Surrogate-model predictions for possibly hypothetical materials (not calculations).

| Compound | Space group | Case | Functional | Remark | Result |
|---|---|---|---|---|---|
| CaMgSe2 | P21/c, monoclinic | magnesium self-interstitial (Mg_i) | ML-HSE | further charges may be stable | transition level above valence band (+1/0) 3.00 eV |
| Mn2SnSe4 | Pnma | - | ML-r²SCAN | - | mean lattice thermal conductivity with one isotope of each element at 300 K by the Boltzmann equation in r2SCAN 1.25 W/(m K) |
| IrSeSn | P21, monoclinic | (0 0 1) face, from the bulk band edges | ML-HSE | - | ionization potential 5.13 eV |
| amorphous Sn56Al31Ga7Zn6 oxide | - | - | ML-r²SCAN | a learned potential made the glass | static dielectric constant 12.8 |